Surrogate-model predictions

At the ML-r2SCAN+rVV10 level, a film of GdScO3(110) on BeO(0001)B shows a work of separation of 2.2 J/m². According to ML-r2SCAN+rVV10, a film of ScB12(100) on Nb3Te4(10-10) has a work of separation of 1.4 J/m². According to ML-r2SCAN+rVV10, a film of cubic GeTe(111) on ZrS2(0001) has a work of separation of 0.3 J/m². At the ML-r2SCAN+rVV10 level, a film of YPt3(110) on TaRu(110) shows a work of separation of 5 J/m². According to ML-r2SCAN+rVV10, a film of Ni3Se2(10-11) on BaMoO3(100) has a work of separation of 1.4 J/m². At the ML-r2SCAN+rVV10 level, P42/mmc PtS(001) on Fm-3m Cs2ZrCl6(100) shows a work of separation of 0.2 J/m². At the ML-r2SCAN+rVV10 level, a film of Zr(10-11) on cubic TaN(100) shows a work of separation of 3.8 J/m². At the ML-r2SCAN+rVV10 level, Cmcm LaRh(010) on Pnma SrCaGe(001) (remark: this method failed a lab check: work of separation) shows a work of separation of 1.1 J/m². At the ML-r2SCAN+rVV10 level, a film of LuMg(111) on Nb(110) shows a work of separation of 2.7 J/m². At the ML-r2SCAN+rVV10 level, a film of ScRh3(111) on Pd(110) shows a work of separation of 3.7 J/m². According to ML-r2SCAN+rVV10, a film of ZrB2(10-11) on TiO2(110) (P42/mnm) (remark: this method failed a lab check: work of separation) has a work of separation of 1.6 J/m². At the ML-r2SCAN+rVV10 level, a film of WN(10-10) on YGe3(010) shows a work of separation of 2.6 J/m². At the ML-r2SCAN+rVV10 level, P63/mmc Ru(10-11) on Cmcm Al2TiO5(010) (remark: this method failed a lab check: work of separation) shows a work of separation of 1.4 J/m². According to ML-r2SCAN+rVV10, a Tl(0001) coating on Pd-terminated PdCoO2(0001) (delafossite structure) (remark: this method has passed no lab check, and failed one on pairs that react) has a work of separation of 2.9 J/m². According to ML-r2SCAN+rVV10, a film of Be(0001) on NaInSe2(10-14) (remark: this method failed a lab check: work of separation) has a work of separation of 0.5 J/m². At the ML-r2SCAN+rVV10 level, Fm-3m LaSe(100) on Pm-3m TiIr3(100) shows a work of separation of 2.8 J/m². According to ML-r2SCAN+rVV10, R-3 Ba2BiSbO6(01-12) on Fm-3m SrS(100) has a work of separation of 0.7 J/m². At the ML-r2SCAN+rVV10 level, a film of MnAs(10-10) on BAs(110) (remark: this method failed a lab check: work of separation) shows a work of separation of 1.2 J/m². At the ML-r2SCAN+rVV10 level, a film of LiTl(110) on Cu6Sn5(100) shows a work of separation of 1.3 J/m². At the ML-r2SCAN+rVV10 level, a film of hexagonal Co(10-11) on CoGe(001) shows a work of separation of 3.4 J/m². At the ML-r2SCAN+rVV10 level, I4/mmm Ba2HfS4(001) on P42/mnm SnO2(100) shows a work of separation of 0.8 J/m². At the ML-r2SCAN+rVV10 level, a film of NbSi2(10-11) on Ta2Te3(20-1) shows a work of separation of 0.8 J/m². According to ML-r2SCAN+rVV10, a film of LaMg(100) on α-W(111) has a work of separation of 3.2 J/m². At the ML-r2SCAN+rVV10 level, a film of TaRu(101) on Nb2Se(100) shows a work of separation of 2.9 J/m². At the ML-r2SCAN+rVV10 level, a film of FePd(001) on RuSi(100) (remark: this method failed a lab check: work of separation) shows a work of separation of 4.7 J/m². At the ML-r2SCAN+rVV10 level, Pnma Ni2Si(001) on Fd-3m LaNi2(110) shows a work of separation of 4 J/m². At the ML-r2SCAN+rVV10 level, a film of FeNi(001) on Ti2O3(01-12) shows a work of separation of 2.5 J/m². At the ML-r2SCAN+rVV10 level, Cmcm CaSO4(001) on Fm-3m HfO2(111) shows a work of separation of 0.8 J/m². According to ML-r2SCAN+rVV10, a film of TiTc(111) on fcc Co(111) has a work of separation of 4.2 J/m². At the ML-r2SCAN+rVV10 level, a Sr(001) coating on Nb2C(0001) (anti-CdI2 structure) (remark: this method has passed no lab check, and failed one on pairs that react) shows a work of separation of 1.8 J/m². At the ML-r2SCAN+rVV10 level, a film of Nd(0001) on cubic ZnS(110) (remark: this method failed a lab check: work of separation) shows a work of separation of 1.7 J/m². According to ML-r2SCAN+rVV10, P-3m1 Co2AlSi2(0001) on P63/mmc Cd(0001) has a work of separation of 1.3 J/m².